Approximate values: calculated results with some random noise added.

What does approximate DFT-r2SCAN give for the (+3/+2) CTL above the VBM of an O–Si defect pair (O$_{i}$–Si$_{La}$) in A-type La$_{2}$O$_{3}$? about 0.23 eV.
Q: What is the approximate PBE0 (−2/−4) CTL above the VBM for an O–O defect pair (O$_{i}$–O$_{i}$) in A-type La$_{2}$O$_{3}$? A: about 2.5 eV.
The approximate PBE0 result for the (0/−4) CTL above the VBM of C on B's site next to C on B's site in BN (F-43m) (remark: some electrons of C_B–C_B(-4) may be the host's own; C_B–C_B(-4) may not be converged) is 5.83 eV.
Within the approximate PBE0 approximation, the (0/−1) CTL above the VBM for an Al dopant on a Sn site (Al$_{Sn}$) in rutile SnO$_{2}$ takes the value about 0.88 eV.
Next is interstitial O (O$_{i}$) in cubic Y$_{2}$O$_{3}$, where approximate DFT-r2SCAN puts the (+1/0) CTL above the VBM at -0.02 eV.
Method: approximate DFT-HSE06; property: (+3/+2) CTL above the VBM; structure: a N–B defect pair (N$_{O}$–B$_{Si}$) in α-quartz SiO$_{2}$ (P3$_{2}$21) (remark: B_Si–N_O(+3) may not be converged; B_Si–N_O(+2) has rearranged away from the named sites; the host may rearrange around B_Si–N_O(+2); the host may rearrange around B_Si–N_O(+3)); value: 0.76 eV.
For a Ti–Sc defect pair (Ti$_{Hf}$–Sc$_{Hf}$) in HfO$_{2}$ (Pca2$_{1}$), approximate DFT-HSE06 gives the (−1/−2) CTL above the VBM as 3.97 eV.
The approximate DFT-r2SCAN functional places the (+1/0) CTL above the VBM for a Ge–Ge defect pair (Ge$_{Zr}$–Ge$_{Zr}$) in baddeleyite (ZrO$_{2}$) at 0.9 eV.
Within approximate DFT-r2SCAN, the (+1/0) CTL above the VBM for a vacancy–Ta defect pair (V$_{Sn}$–Ta$_{Sn}$) in rutile SnO$_{2}$ (P4$_{2}$/mnm) (remark: Ta_Sn–v_Sn(+1) can rearrange into a lower defect; the host may rearrange around Ta_Sn–v_Sn(+1); the host may rearrange around Ta_Sn–v_Sn(0); Ta_Sn–v_Sn can rearrange into a lower defect) comes to 0.87 eV.
This section concerns La on Al's site next to Mg on Al's site in alpha-Al2O3 (R-3c) (remark: the host may rearrange around La_Al–Mg_Al(+1)), whose (+1/0) CTL above the VBM in approximate PBE0 is 1.5 eV.
Entry for an O–Al defect pair (O$_{C}$–Al$_{Si}$) in 4H-SiC: approximate DFT-HSE06 (+1/0) CTL above the VBM = about 2.66 eV.
Our approximate DFT-HSE06 estimate of the (+1/0) CTL above the VBM for a vacancy–As defect pair (V$_{B}$–As$_{B}$) in cubic BAs is -0.08 eV.
